# Predictions of a model fitted to DFT for materials that may not exist

ML-r2SCAN + SOC predicts that ZrLi₄S₄ in I4̄2m has a SOC-corrected r2SCAN band gap of 3.5 eV. ML-r2SCAN + SOC predicts that ordered MgSn₀.₅Ge₀.₅N₂ in Amm2 has a SOC-corrected r2SCAN band gap of 1.7 eV. ML-r2SCAN + SOC predicts that CuNa₂RbS₂ in I4/mmm has a SOC-corrected r2SCAN band gap of 2.6 eV. ML-r2SCAN + SOC gives AlCO₄ in Pm a SOC-corrected r2SCAN band gap of 3.5 eV. ML-r2SCAN + SOC predicts that pentafluorophosphorane (PF₅) in Pnma has a SOC-corrected r2SCAN band gap of 8.1 eV. ML-r2SCAN + SOC gives HgCeSr₂S₅ in Pbcm a SOC-corrected r2SCAN band gap of 0.9 eV. ML-r2SCAN + SOC gives NbTi₂La₂KO₁₀ in P4mm a SOC-corrected r2SCAN band gap of 2.5 eV. ML-r2SCAN + SOC predicts that Rb3Ca2Cl7 in Cm has a SOC-corrected r2SCAN band gap of 5.7 eV. ML-r2SCAN + SOC predicts that Sr5V3O12Cl in P63/m has a SOC-corrected r2SCAN band gap of 4.4 eV. ML-r2SCAN + SOC predicts that Cs₃BAs₂ in C2/c has a SOC-corrected r2SCAN band gap of 1.8 eV. ML-r2SCAN + SOC predicts that W₃HfO₈ in Ia3̄ has a SOC-corrected r2SCAN band gap of 1.4 eV. ML-r2SCAN + SOC predicts that TiSc₂Ag₂S₆ in P3̄1m has a SOC-corrected r2SCAN band gap of 0.6 eV. ML-r2SCAN + SOC predicts that CaB₃O₇H₃ in P2₁/c has a SOC-corrected r2SCAN band gap of 6.5 eV. ML-r2SCAN + SOC gives CuGe₇B₇H₁₈ in P1̄ a SOC-corrected r2SCAN band gap of 2.3 eV. ML-r2SCAN + SOC predicts that Mn2SiO4 in Pbca has a SOC-corrected r2SCAN band gap of 2.3 eV. ML-r2SCAN + SOC gives Zn₂SiTe₄ in I4̄2m a SOC-corrected r2SCAN band gap of 1.4 eV. ML-r2SCAN + SOC gives barium indium tantalate (Ba₂InTaO₆) in Fm3̄m a SOC-corrected r2SCAN band gap of 4.7 eV. ML-r2SCAN + SOC gives Ta₂Au₃Tl₃S₈ in P1̄ a SOC-corrected r2SCAN band gap of 1.8 eV. ML-r2SCAN + SOC gives Cu₃As₄S₃Cl₃ in Pnma a SOC-corrected r2SCAN band gap of 1.6 eV. ML-r2SCAN + SOC gives AcAgCs₂Br₆ in Fm3̄m a SOC-corrected r2SCAN band gap of 3.7 eV. ML-r2SCAN + SOC predicts that Mo₄ZnTlNaO₁₁ in P1̄ has a SOC-corrected r2SCAN band gap of 1.5 eV. ML-r2SCAN + SOC predicts that AuRb₆F₃Br₂ in C2/m has a SOC-corrected r2SCAN band gap of 3.5 eV. ML-r2SCAN + SOC predicts that C₁₄H₁₁BrClCsO in P1̄ has a SOC-corrected r2SCAN band gap of 3.2 eV. ML-r2SCAN + SOC gives InTlCs₂F₆ in Pm a SOC-corrected r2SCAN band gap of 4.5 eV.